Estimates for ideal, clean interfaces

{"compound": "hexagonal Ho(10-10)/face-centered cubic Al(111) junction", "method": "estimated r2SCAN+rVV10", "ideal work of separation [J m⁻²]": 2.5}
{"compound": "monoclinic Ni3Sn4(100)/cubic GaP(110) junction", "method": "estimated r2SCAN+rVV10", "remark": "this method failed a lab check: work of separation", "ideal work of separation [J m⁻²]": 2.1}
{"compound": "hexagonal Ti2InN(0001)/β-BiF3(010) junction", "method": "estimated r2SCAN+rVV10", "remark": "this method failed a lab check: work of separation", "ideal work of separation [J m⁻²]": 3.5}
{"compound": "orthorhombic Pd7Se4(010)/tetragonal TiGa3(112) junction", "method": "estimated r2SCAN+rVV10", "ideal work of separation [J m⁻²]": 2.6}
{"compound": "tetragonal BaSrTi2O6(100) [perovskite (110)]/orthorhombic Bi2SiO5(110) junction", "method": "estimated r2SCAN+rVV10", "ideal work of separation [J m⁻²]": 1.2}
{"compound": "rutile-type RuO2(100)/orthorhombic CaSnO3(001) junction", "method": "estimated r2SCAN+rVV10", "remark": "this method failed a lab check: work of separation", "ideal work of separation [J m⁻²]": 2.4}
{"compound": "cubic SiGe(110)/cubic ZrOS(100) junction", "method": "estimated r2SCAN+rVV10", "ideal work of separation [J m⁻²]": 1.6}
{"compound": "Cmcm FeAl6(001) on P-3m1 MgBr2(0001)", "method": "estimated r2SCAN+rVV10", "remark": "this method failed a lab check: work of separation", "ideal work of separation [J m⁻²]": 0.3}